# Values estimated by a neural network (not calculations)

## Fr2RbAc2NdMgPo7 [Cmcm]
ML-r2SCAN+rVV10 results
remark: 4f levels left out
predicted band gap: 1.56 eV

## Sr2Bi2O5 [P21/m], Cl on O's site
ML-DFT-HSE06 results
remark: further charges may be stable
transition level above valence band (0/-1): 2.94 eV

## Mg$_2$Ti$_3$Se$_8$(100) slab [P2$_1$3, no. 198], from the bulk band edges
ML-DFT-HSE06 results
ionization energy: 6.27 eV

## YPt$_3$(110)/4H SiC(10$\bar{1}$0) contact
ML-r2SCAN+rVV10 with HSE06 band edges results
remark: this method failed a lab check
electron barrier: 1.85 eV

## Fe$_5$AsTe$_3$ [P4mm, no. 99]
ML-DFT-r2SCAN results
predicted band gap: 0.00 eV

## Na$_3$SbO$_4$ [P2/c, no. 13]
ML-r2SCANh results
formation energy: -1.81 eV per atom

## Ca$_2$CuIn(20$\bar{1}$) slab [Cm, no. 8]
ML-DFT-r2SCAN results
work function: 2.69 eV

## NiRhLaO5 [P-1]
ML-r2SCAN+U results
bulk modulus: 132 GPa

## BaSr$_4$Te$_5$ [I4/mmm, no. 139], T/K = 300
ML-r2SCAN+rVV10 results
isotopically pure lattice thermal conductivity: 7.0 W/(m K)

## Ni(111) on Si-ended Mo5Si3(110) (W5Si3 structure)
ML-r2SCAN+rVV10 results
remark: this method failed a lab check
work of separation: 3.98 J/m²

## Ba$_4$Te$_2$SeS [P2/m, no. 10]
ML-DFT-HSE06 results
electronic permittivity: 4.94

## TaOsSi(010) slab [Pnma, no. 62]
ML-BEEF-vdW, on RPBE's structures results
adsorption energy of N by BEEF-vdW: -1.67 eV

## TlSi24Sb4As4 [P-3m1]
ML-DFT-r2SCAN results
phonon-limited resistivity at 300 K: 54 μΩ cm

## Sc$_6$Ti$_{16}$Lu$_7$Si [Fm$\bar{3}$m, no. 225]
ML-r2SCAN, quasi-harmonic to first order results
mean linear thermal expansion at 300 K by r2SCAN: 9.1 10⁻⁶/K

## PtAsSb [Pca2$_1$, no. 29]
ML-DFT-r2SCAN results
electron effective mass: 0.203 electron masses

## GaAs/Al0.6875Ga0.3125As on GaSb(001)
ML-HSE06 + SOC results
remark: this method failed a lab check
electron barrier from the first layer into the second: 0.58 eV

## GeBPO$_5$(001) slab [P2$_1$2$_1$2$_1$, no. 19], from the bulk band edges
ML-DFT-HSE06 results
ionization energy: 7.86 eV

## Cd$_2$AsCl$_2$ [P2$_1$/c, no. 14], substitutional S impurity at the Cl site (S$_{Cl}$), optimal growth conditions for forming the defect
ML-r2SCAN+rVV10 with HSE06 band edges results
remark: further charges may be stable
formation energy with Fermi level in mid gap: 0.01 eV

## Sn(100) grown on MgSb$_2$O$_6$(001)
ML-r2SCAN+rVV10 results
remark: this method failed a lab check
work of separation: 1.95 J/m²

## NiB(111) grown on Sr$_2$Si(001)
ML-r2SCAN+rVV10 results
remark: this method failed a lab check
work of separation: 1.96 J/m²

## In$_{0.875}$Al$_{0.125}$As$_{0.1875}$P$_{0.8125}$/Al$_{0.3125}$Ga$_{0.6875}$As$_{0.8125}$Sb$_{0.1875}$ heterojunction, (001) orientation, at the in-plane lattice constant of InP
ML-HSE06 + SOC results
remark: this method failed a lab check
electron barrier from the first layer into the second: 0.15 eV

## Ca$_4$Cd$_2$Si$_2$Hg$_2$As$_5$N$_3$ [C2, no. 5], temperature: 300
ML-r2SCAN+rVV10 results
mean lattice thermal conductivity with one isotope of each element at 300 K by the Boltzmann equation in r2SCAN: 1.07 W/(m K)

## Ag$_5$ZnAl(101) slab [Cmcm, no. 63]
ML-DFT-r2SCAN results
work function: 4.41 eV

## DyRhZn$_2$ [Fm$\bar{3}$m, no. 225], neutral Dy monovacancy (V$_{Dy}$), in the dysprosium-rich limit
ML-DFT-r2SCAN results
formation energy: 1.75 eV

## HfZrIrPd [F$\bar{4}$3m, no. 216]
ML-DFT-r2SCAN results
predicted band gap: 0.00 eV

## BaHf$_x$Ge$_{1-x}$O$_3$ (x = 0.5)/Sr$_x$Pb$_{1-x}$SnO$_3$ (x = 0.5) heterojunction, (001) orientation, at the in-plane lattice constant of Sr$_{0.5}$Ca$_{0.5}$HfO$_3$
an ML model of a dielectric-dependent hybrid + SOC results
remark: this method failed a lab check
electron barrier from the first layer into the second: -2.45 eV

## Ti$_7$Te$_{12}$F$_9$ [R3, no. 146]
ML-r2SCAN+rVV10, from the Fermi surface results
mean plasma frequency: 1.80 eV

## Ag$_3$NbSe$_2$S$_2$ [Cmm2, no. 35], H interstitial (H$_{i}$)
ML-r2SCAN+rVV10 with HSE06 band edges results
remark: further charges may be stable
transition level above valence band (0/-1): 1.46 eV

## infinite-layer BaCuO$_2$, neutral O monovacancy (V$_{O}$), in the oxygen-rich limit
ML-DFT-r2SCAN results
formation energy: 1.93 eV

## Ag(Zn) alloy at 850 K
ML-DFT-r2SCAN results
free energy of segregation to grain boundaries: -0.14 eV

## HfTiRh$_2$ [Fm$\bar{3}$m, no. 225], Hf/Rh site exchange, charge: 0
ML-DFT-r2SCAN results
energy to exchange two nearby atoms: 1.43 eV

## CuBiSIBr [Pmm2, no. 25]
ML-r2SCAN+rVV10 results
bulk modulus: 31.7 GPa